# Learned estimates of DFT results for possibly hypothetical materials (not calculations)

MgGa2S4 (magnesium gallium sulfide) (space group Fddd, orthorhombic) by ML-r²SCANh → static permittivity 8.6
PdAs2O6 (space group Pmna, orthorhombic) by ML-DFT-r2SCAN → static permittivity 5.38